Learned estimates of DFT results for materials that may not exist (not calculations).

When rhombohedral Bi2Te3 (R-3m) is calculated with ML-r2SCAN+rVV10 and r2SCAN, the summed IR intensity ΣI_IR is 2590 km/mol.
We ran ML-r2SCAN on monoclinic LaTa2Fe3 (C2/m) and found that its estimated energy gap including spin-orbit interaction is 0.00 eV.
When Sr7ScGe2Bi2 (I4/mmm) is calculated with ML-r2SCAN, the estimated energy gap including spin-orbit interaction is 0.00 eV.
When trigonal MnSrSnF6 (P312) is calculated with ML-r2SCAN, the (k_t²)_max is 2.65 %.
We ran ML-r2SCAN on ScSRuAl (F-43m) and found that its product of resistivity and mean free path is 64.7 ×10⁻¹⁶ Ω m².
When monoclinic CaSnTaO5 (C2/c) is calculated with ML-HSE06, the refractive index anisotropy (Δn) is 0.126.
We ran ML-r2SCAN on BaHg2 (Imma) and found that its lowest unscreened intraband plasma energy over electric-field directions is 3.00 eV.
When cubic Sc4Rh7Bi6 (Im-3m) is calculated with ML-r2SCAN, the CIELAB lightness L* is 76.5.